1. LiGeSi2As3 [Pnma], silicon vacancy defect, optimal growth conditions for forming the defect: ML-r2SCAN+rVV10 with HSE06 band edges (remark: further charges may be stable) formation energy with Fermi level in mid gap 1.48 eV
2. PtTiSi [F-43m], hydrogen interstitial defect: an ML model of the study of a defect (r2SCAN+rVV10, against HSE06's band edges) (remark: further charges may be stable) defect's formation energy in mid-gap, under the growth that favours it 1.80 eV
3. AlMg2AgTe4 [I-42m], iodine on the tellurium site, optimal growth conditions for forming the defect: ML-r2SCAN+rVV10 with HSE06 band edges (remark: further charges may be stable) formation energy with Fermi level in mid gap 1.12 eV
4. Zn4Fe2Sr9O14 [C2/m], strontium-on-zinc antisite, optimal growth conditions for forming the defect: ML-r2SCAN with HSE06 band edges (remark: further charges may be stable) formation energy with Fermi level in mid gap 1.57 eV
5. ordered Ga0.75In0.25Sb [P-43m], antimony vacancy defect, optimal growth conditions for forming the defect: ML-r2SCAN+rVV10 with HSE06 band edges (remark: further charges may be stable) formation energy with Fermi level in mid gap 2.50 eV
6. magnesium selenite (MgSeO3) [Pnma], sulfur on the oxygen site, optimal growth conditions for forming the defect: ML-r2SCAN with HSE06 band edges (remark: further charges may be stable) formation energy with Fermi level in mid gap 4.93 eV
7. Cu2InGaS4 [I-4], Mn on In's site, in the growth that favours it most: ML-r2SCAN with HSE06 band edges (remark: further charges may be stable) formation energy with Fermi level in mid gap -0.05 eV
8. lithium metatantalate (LiTaO3) [R-3], gallium interstitial defect: an ML model of the study of a defect (r2SCAN, against HSE06's band edges, with one trapped carrier's self-interaction removed) (remark: further charges may be stable) defect's formation energy in mid-gap, under the growth that favours it -0.69 eV